Surrogate-model predictions for known or invented materials (not calculations).

Task: estimate the ML-r2SCAN+rVV10 result for amorphous Ge45Ta36Se19 (remark: a learned potential made the glass).
Answer: density 9.50 g/cm³

Q: What does ML-r2SCAN+rVV10 give for RbK2NpS4 (P2/m)?
A: The hole effective mass is 3.9 m_e.

Q: What does ML-r2SCANh give for BaSb2O6 (barium antimonate) (P-31m)?
A: The static dielectric constant κ is 9.1.

Task: estimate the ML-r2SCAN+rVV10 result for YZnInTe3 (Pnma).
Answer: CBM effective mass 0.55 m_e